ML-r²SCAN+rVV10 predicts that the platinum bismuth sulfide PtBi3S (P21/m) has a resistivity–mean free path product along the worst axis of 66 ×10⁻¹⁶ Ω m².
ML-DFT-r2SCAN gives Nb17VPt4Rh2 intermetallic (Pmmm) a resistivity–mean free path product along the worst axis of 22 ×10⁻¹⁶ Ω m².
ML-DFT-r2SCAN gives Cd1 Ge1 Sn4 (Immm) a resistivity–mean free path product along the worst axis of 21 ×10⁻¹⁶ Ω m².
ML-r²SCAN+rVV10 gives the copper titanium niobium sulfide CuTiNbS4 (P3m1) a resistivity–mean free path product along the worst axis of 206 ×10⁻¹⁶ Ω m².
ML-DFT-r2SCAN gives Ta2VSc intermetallic (P4/mmm) a resistivity–mean free path product along the worst axis of 17 ×10⁻¹⁶ Ω m².
ML-DFT-r2SCAN predicts that Sc2NiPt9 intermetallic (P4/mmm) has a resistivity–mean free path product along the worst axis of 17 ×10⁻¹⁶ Ω m².
ML-DFT-r2SCAN predicts that Mg2Au8In intermetallic (Immm) has a resistivity–mean free path product along the worst axis of 17 ×10⁻¹⁶ Ω m².
ML-DFT-r2SCAN gives LaInCu intermetallic (Pnma) a resistivity–mean free path product along the worst axis of 27 ×10⁻¹⁶ Ω m².
ML-DFT-r2SCAN gives Cu8Pd7Au8 intermetallic (C2/m) a resistivity–mean free path product along the worst axis of 15 ×10⁻¹⁶ Ω m².
ML-DFT-r2SCAN gives YRh6Ga4 intermetallic (P-6m2) a resistivity–mean free path product along the worst axis of 20 ×10⁻¹⁶ Ω m².
ML-DFT-r2SCAN gives Ag4 B5 Pd11 Pt1 (I4/mmm) a resistivity–mean free path product along the worst axis of 28 ×10⁻¹⁶ Ω m².
ML-DFT-r2SCAN gives Sc14Al7RuRh25 (Cm) a resistivity–mean free path product along the worst axis of 37 ×10⁻¹⁶ Ω m².
ML-DFT-r2SCAN gives ordered Hf2In0.5Ga0.5C (P-4m2) a resistivity–mean free path product along the worst axis of 85 ×10⁻¹⁶ Ω m².
ML-DFT-r2SCAN gives Y2SnSi2 (Cmmm) a resistivity–mean free path product along the worst axis of 24 ×10⁻¹⁶ Ω m².
ML-DFT-r2SCAN gives ScAg5Ga7 (Imm2) a resistivity–mean free path product along the worst axis of 21 ×10⁻¹⁶ Ω m².
ML-DFT-r2SCAN gives Y4RuGa intermetallic (C2/c) a resistivity–mean free path product along the worst axis of 39 ×10⁻¹⁶ Ω m².
ML-DFT-r2SCAN predicts that Co6 Ni2 Po2 Ta9 W3 (P21/m) has a resistivity–mean free path product along the worst axis of 80 ×10⁻¹⁶ Ω m².
ML-DFT-r2SCAN gives La2Mn2Sn3 intermetallic (C2/m) a resistivity–mean free path product along the worst axis of 56 ×10⁻¹⁶ Ω m².
ML-DFT-r2SCAN gives Pd1 Se1 Te3 (Cmc21) a resistivity–mean free path product along the worst axis of 41 ×10⁻¹⁶ Ω m².
ML-DFT-r2SCAN predicts that Hf2ZrNi4P4 (Imm2) has a resistivity–mean free path product along the worst axis of 80 ×10⁻¹⁶ Ω m².
ML-DFT-r2SCAN predicts that Ag2AuPt intermetallic (P4/mmm) has a resistivity–mean free path product along the worst axis of 11 ×10⁻¹⁶ Ω m².
ML-DFT-r2SCAN predicts that Zr3CoRu2Sn3 (P-62m) has a resistivity–mean free path product along the worst axis of 83 ×10⁻¹⁶ Ω m².
ML-DFT-r2SCAN gives NiPd12Ge3 (P4/mmm) a resistivity–mean free path product along the worst axis of 33 ×10⁻¹⁶ Ω m².
ML-DFT-r2SCAN gives HfRu3 intermetallic (Immm) a resistivity–mean free path product along the worst axis of 13 ×10⁻¹⁶ Ω m².